Estimated by a model fitted to DFT

rhombohedral GeTe(11-20)/Bi2Ti4O11(201) interface; ML-predicted r²SCAN+rVV10; W_sep 0.4 J/m2
ZrW2(100)/MoP(0001) interface; ML-predicted r²SCAN+rVV10; W_sep 5.2 J/m2
Pb(001)/rhombohedral perovskite-type LaAlO3(10−10) stack; ML-predicted r²SCAN+rVV10 (remark: this method failed a lab check: a work of adhesion's change between two substrates); W_sep 0.5 J/m2
Fm-3m Al(111) on P4/nmm BiOI(001); ML-predicted r²SCAN+rVV10 (remark: this method failed a lab check: work of separation); W_sep 0.3 J/m2
Ta(110)/SiO2(100) [I-42d] interface; ML-predicted r²SCAN+rVV10 (remark: this method failed a lab check: work of separation); W_sep 2.7 J/m2
SrHg(111)/Sc2O2S(0001) interface; ML-predicted r²SCAN+rVV10 (remark: this method failed a lab check: work of separation); W_sep 0.7 J/m2
YbIn(110)/Nb3Si(100) interface; ML-predicted r²SCAN+rVV10; W_sep 2.3 J/m2
Im-3m Ta(110) on Fm-3m NiSi2(111); ML-predicted r²SCAN+rVV10; W_sep 3.9 J/m2
Fe(110)/Fe2P-type Pd2Si(0001) stack; ML-predicted r²SCAN+rVV10 (remark: this method has passed no lab check, and failed one on pairs that react); W_sep 3.5 J/m2
Au(100)/ZnSe(110) interface; ML-predicted r²SCAN+rVV10 (remark: this method failed a lab check: work of separation); W_sep 0.9 J/m2
PdCu3(100)/Zr5Si3(10-10) interface; ML-predicted r²SCAN+rVV10; W_sep 3.9 J/m2
TiN(001) on B-ended ZrB2(0001) (aluminium diboride structure); ML-predicted r²SCAN+rVV10 (remark: this method has passed no lab check, and failed one on pairs that react); W_sep 2.8 J/m2
I-4 Ti3Ge(101) on P-421c Pd4Se(100); ML-predicted r²SCAN+rVV10; W_sep 4.6 J/m2
Fe(110)/B-terminated aluminium diboride-type ScB2(11−21) stack; ML-predicted r²SCAN+rVV10 (remark: this method has passed no lab check, and failed one on pairs that react); W_sep 4.7 J/m2
P6/mmm MgB2(10-10) on C2/m CoGe(001); ML-predicted r²SCAN+rVV10; W_sep 4.1 J/m2
Zr(0001)/PbSe(111) interface; ML-predicted r²SCAN+rVV10 (remark: this method failed a lab check: work of separation); W_sep 2.4 J/m2